Values estimated by a neural network for real and hypothetical materials.

- tetragonal TiTe in I41md: ML-r2SCAN meta-GGA plasma energy 0.60 eV
- Al(111) on Sr-ended SrVO3(001) (cubic perovskite structure): ML-r2SCAN+rVV10 (remark: this method failed a lab check) reversible work per unit area to separate the interface into two free surfaces 1.00 J m⁻²
- amorphous Zr16Si23N45H16 (ρ = 1.827 g/cm³): ML-r2SCAN meta-GGA (remark: a learned potential made the glass) εs 9.8
- Sc5In5Ni5Sn2Ru3 in P21/m: ML-r2SCAN meta-GGA formation energy -0.47 eV atom⁻¹
- monoclinic Sr4Ca2Ta3Co3O18 in C2/m: ML-r2SCAN+U and HSE06 ε∞ 4.81
- InP/MgS0.4375Te0.5625 on InP(110): ML-HSE06 with spin–orbit coupling (remark: this method failed a lab check) valence-band offset (first layer minus the second layer) 0.36 eV
- SrTiO3/K0.5Na0.5TaO3, coherently strained to (001)-oriented NaTa0.25Sb0.75O3: an ML model of a dielectric-dependent hybrid with spin–orbit coupling (remark: this method failed a lab check) conduction-band offset (second layer minus the first layer) 0.06 eV
- trigonal CaRu2O6 in P-31m, missing ruthenium atom (v_{Ru}), under the most favorable growth conditions for the defect: ML-r2SCAN with HSE06 band edges (remark: further charges may be stable) defect formation energy at mid-gap 4.93 eV
- Cu2S in bilayer form: ML-r2SCAN+rVV10 (remark: this method failed a lab check) energy per unit area required to separate the layers 0.403 J m⁻²
- rhombohedral BaGe(SO4)2 in R-3m, (01-12) slab: ML-RPBE RPBE adsorption energy of N 2.43 eV
- CaTiO3(100) with an In(101) overlayer: ML-r2SCAN+rVV10 with HSE06 band edges n-type SBH 0.11 eV
- Ta2Ni/BP(110) interface: ML-r2SCAN with HSE06 band edges (remark: this method failed a lab check) n-type SBH 1.24 eV
- AlPSb (Sb fraction 0.1875)/ZnSSe (Se fraction 0.5), coherently strained to (001)-oriented Si0.75Ge0.25: ML-HSE06 with spin–orbit coupling (remark: this method failed a lab check) valence-band offset (first layer minus the second layer) 0.87 eV
- InGaP (In fraction 0.5625)/GaAsSb (Sb fraction 0.125), coherently strained to (001)-oriented GaAs: ML-HSE06 with spin–orbit coupling (remark: this method failed a lab check) valence-band offset (first layer minus the second layer) -0.66 eV
- amorphous Si0.95Sr0.05O1.3N0.433: ML-r2SCAN meta-GGA (remark: a learned potential made the glass) ΔE_form -2.38 eV atom⁻¹
- tetragonal AcOI in P4/nmm: ML-r2SCAN+U+rVV10 bulk elastic modulus 35.9 GPa